Predictions of a model fitted to DFT for materials that may not exist.

crystal, method, n-type barrier height [eV]
Pd(111) on InTaO4(010) (wolframite structure), ML-r2SCAN+rVV10 with HSE06 band edges, 2.38
film of Ir(001) on NaF(110), ML-r2SCAN+rVV10 with HSE06 band edges, 3.98
film of Cd(0001) on BAs(110), ML-r2SCAN+rVV10 with HSE06 band edges, 1.46
film of Be(0001) on ZnGa2O4(001), ML-r2SCAN+rVV10 with HSE06 band edges, 0.61
film of In(101) on NaTaO3(001), ML-r2SCAN+rVV10 with HSE06 band edges, 0.05
film of Pb(111) on LiTaO3(11−20), ML-r2SCAN+rVV10 with HSE06 band edges, 0.94
film of Au(001) on rutile-structured GeO2(100), ML-r2SCAN+rVV10 with HSE06 band edges, -0.17
AgMg(110) on ZrSiO4(101) (zircon structure), ML-r2SCAN+rVV10 with HSE06 band edges, 1.87
film of Ti(0001) on Nb2O5(111), ML-r2SCAN+rVV10 with HSE06 band edges, 0.33
Mo(110) on YAlO3(010) (orthorhombic perovskite structure), ML-r2SCAN+rVV10 with HSE06 band edges, 3.52
film of Bi(0001) on α-cristobalite-structured SiO2(001), ML-r2SCAN+rVV10 with HSE06 band edges, 3.04
Cu(111) on Sr-ended SrHfO3(010) (orthorhombic perovskite structure), ML-r2SCAN+rVV10 with HSE06 band edges, 2.67